Estimates, from a fitted model

# ML-estimated tensile modulus [GPa]; ML-estimated bulk modulus [gigapascals]; ML-estimated hardness [GPa]; ML-estimated shear modulus [GPa]; ML-estimated melting point [kelvins]
Nb5Re24 | 340 328 7.8 127 2882
Al5FeSc | 182 107 4.9 74 1543
HfNb2C3 | 483 279 24 202 3548
P6/mmm ScC6 | 268 149 22 110 1939
NaRu1.9Co0.1As2 | 91 70 4.4 36.0 1355
hexagonal erbium disilicide (ErSi2) (No. 180) | 120 97 4.4 45.9 1689
Ce0.53Nd0.47B6 | 292 178 28 124 2891
GaB2Mo5 | 346 264 15 134 2162
Be2Ge | 209 101 11 96 1567
Sm1.76Y0.24SrAl2O7 | 257 169 12 107 2038
CaIn4Se7 | 40.4 34.0 2.0 15.4 1220
Er4Si5 | 162 97 6.7 66 1857
CdTiNi2Sb2 | 121 99 4.7 46.3 1230
Ti0.94Rh0.06B0.91 | 401 207 24 169 2609
Ca9ZnSn3O4 | 94 64 4.2 39.5 1619
OC0.9477N0.0193 | 6.7 3.80 1.5 2.69 172
GdC6 | 238 144 16 101 2236
Mn6Cu16Si7 | 184 136 5.8 71 1234
cubic Al3VN4 (No. 221) | 444 249 27 181 2405
Fe2Si4Mo | 319 195 11 132 1765
C6H5Br3N4 | 14.2 9.9 1.4 5.7 438
Lu5Ga3 | 95 70 3.7 37.1 1560
TiMoCO | 314 242 12 122 2163
CaTbBN | 121 87 6.2 49.1 1755